ML-r2SCAN+rVV10 predicts that amorphous 53.7B2O3–31.5Nb2O5–14.8SiO2 (mol%) (remark: a learned potential made the glass) has a density of 2.97 g/cm^3.
ML-r2SCAN+rVV10 predicts that amorphous Si79B21 oxynitride with 6% N (remark: a learned potential made the glass) has a density of 2.17 g/cm^3.
ML-r2SCAN+rVV10 predicts that amorphous Sb31As15Se54 (remark: a learned potential made the glass) has a density of 5.07 g/cm^3.
ML-r2SCAN+rVV10 gives a-Si0.47B0.2Al0.19Ba0.14O0.798N0.578 (remark: a learned potential made the glass) a density of 3.16 g/cm^3.
ML-r2SCAN+rVV10 gives amorphous 57.1TiO2–28.6SiO2–14.3P2O5 (mol%) (remark: a learned potential made the glass) a density of 2.94 g/cm^3.
ML-r2SCAN+rVV10 predicts that amorphous Mg80B14Zr6 oxide (remark: a learned potential made the glass) has a density of 3.10 g/cm^3.
ML-r2SCAN+rVV10 gives amorphous 51In2O3–29Ga2O3–20Al2O3 (mol%) (remark: a learned potential made the glass) a density of 5.77 g/cm^3.
ML-r2SCAN+rVV10 predicts that amorphous 87ZnO–8.5Ga2O3–4.5Al2O3 (mol%) (remark: a learned potential made the glass) has a density of 5.22 g/cm^3.